Task: estimate the ML-r2SCAN+rVV10 result for a-S-In-Ga-Si (29 at.% In, 22 at.% Ga and 17 at.% Si, balance S) (remark: a learned potential made the glass).
Answer: Young's modulus 52.4 GPa

Task: estimate the ML-r2SCAN+rVV10 result for a-Ti-As (42 at.% As, balance Ti, density 2.450 g/cm³) (remark: a learned potential made the glass).
Answer: Young's modulus 123 GPa

Q: What does ML-RPBE give for the (0001) C3Re surface (space group P63/mmc)?
A: The adsorption energy of CO by RPBE is -1.34 eV.

Q: What does ML-DFT-HSE06 give for AlFN2O6 (space group Fdd2)?
A: The estimated band gap is 5.61 eV.

Q: What does ML-HSEsol give for AuGeS3Y (space group R3m)?
A: The estimated band gap is 1.85 eV.

Task: estimate the ML-r2SCAN+rVV10 result for a neutral Lu vacancy in Lu3SnTe4 (space group P4/mmm) (Lu-rich conditions).
Answer: formation energy 1.04 eV

Q: What does ML-DFT-r2SCAN give for NaPd3Ge2 (space group Imma)?
A: The shear modulus is 40.6 GPa.

Task: estimate the ML-DFT-r2SCAN result for ZnGaNi4Pd4Ru (space group P-43m).
Answer: bulk modulus 189 GPa

Task: estimate the ML-RPBE result for the (111) surface of Ge2B (space group P42/mnm).
Answer: adsorption energy of CO by RPBE -0.72 eV

Q: What does ML-r2SCAN with HSE06 band edges give for substitutional Se on the P site in P2PtSi3 (space group P1) (remark: further charges may be stable)?
A: The transition level above valence band (+1/0) is 0.97 eV.

Task: estimate the ML-DFT-r2SCAN result for crystalline Ag3W in contact with amorphous ZrO2 (remark: a learned potential made the glass).
Answer: unrelaxed work of separation 1.27 J/m²

Q: What does ML-DFT-r2SCAN give for Fr2SnO3 (space group Cmcm)?
A: The hole mass is 4.5 m_e.

Q: What does ML-DFT-r2SCAN give for crystalline MoTiC2 in contact with amorphous ZrO2 (remark: a learned potential made the glass; this method failed a lab check)?
A: The effective work function is 4.19 eV.

Q: What does ML-r2SCAN+rVV10 give for the (010) C14H12N2S4 surface (space group P21/c)?
A: The ionization energy is 5.10 eV.

Q: What does ML-r2SCAN+rVV10 with HSE06 band edges give for monolayer Bi2Te3 on Sc(0001) (remark: this method failed a lab check)?
A: The electron barrier is -0.70 eV.

Q: What does ML-DFT-HSE06 give for KRb3Hg3Te3Au2 (space group F-43m)?
A: The estimated band gap is 1.63 eV.